## ZnO(0001̄)–Y₂Au interface
ML-r2SCAN results
γ_int: -5.96 J/m²

## In₀.₃₁₂₅Ga₀.₆₈₇₅As₀.₇₅Sb₀.₂₅/AlAs (substrate: GaP₀.₄₃₇₅Sb₀.₅₆₂₅(001))
ML-HSE06 with spin–orbit coupling results
remark: this method failed a lab check
conduction band offset E_c(AlAs) − E_c(In₀.₃₁₂₅Ga₀.₆₈₇₅As₀.₇₅Sb₀.₂₅): 0.41 eV

## bilayer Mo3O4Br
ML-r²SCAN+rVV10 results
remark: this method failed a lab check
ideal work of separation: 0.328 J/m²

## SrCoIrO6 [P312]
ML-r²SCAN+U results
m_e*: 5.1 m₀

## Ti₃Tb₄O₁₂ [#148]
ML-r2SCAN results
G-modulus: 92 GPa

## LiAlO2 [R-3m], (10-14) surface
ML-r2SCAN results
valence band maximum below the vacuum level: 6.14 eV

## a-Se₀.₄₂Ga₀.₂₃S₀.₂₃Si₀.₁₂
ML-r²SCAN+rVV10 results
remark: a learned potential made the glass
energy of formation: -0.52 eV/atom

## TiAl(110)/Ba₂In₂O₅(100)
ML-r²SCAN+rVV10 with HSE06 band edges results
remark: this method failed a lab check
n-type Schottky barrier height: 0.06 eV

## Lu3Nb on amorphous SiO2
ML-r2SCAN results
remark: a learned potential made the glass; this method failed a lab check
metal gate effective work function: 3.28 eV

## amorphous ZrO₂ with a Zr₃Ni overlayer, with 7 interfacial O atoms per nm²
ML-r2SCAN results
remark: a learned potential made the glass; this method failed a lab check
metal gate effective work function: 3.57 eV

## VNbCu₆Te₈ [#111], Hᵢ defect, in the growth that favours it most
ML-r²SCAN+rVV10 with HSE06 band edges results
remark: further charges may be stable
formation energy (E_F = E_g/2): 1.80 eV

## Au₂Gd₂BaO₇ [#155], Co_Gd defect
ML-HSE06 results
remark: further charges may be stable
charge-state transition level (0/-) referenced to the VBM: 1.42 eV